- KTi2SbO6 (#25): ML-r2SCANh, of the electrons alone, at long wavelengths refractive index 2.05
- Sr$_{3}$Y$_{4}$O$_{9}$ (R3, #146): ML-r2SCAN, of the electrons alone, at long wavelengths refractive index 1.91
- Ca$_{2}$Al$_{2}$Ti$_{2}$O$_{9}$ (Pbcn, #60): ML-DFT (r2SCAN) refractive index 1.95
- Mg8In15AlO32 (R-3m): ML-PBE0, of the electrons alone, at long wavelengths refractive index 1.86
- BaSr$_{5}$S$_{6}$ (C2/m, #12): ML-r2SCAN and r2SCAN+rVV10 refractive index 2.08
- Ca5(AsO4)3F (P63/m): ML-DFT (r2SCAN) refractive index 1.70
- Y$_{4}$CuO$_{7}$ (C2/m, #12): ML-hybrid DFT (HSE06) refractive index 2.06
- BaMn2V2O8 (R-3): ML-hybrid DFT (HSE06) refractive index 2.03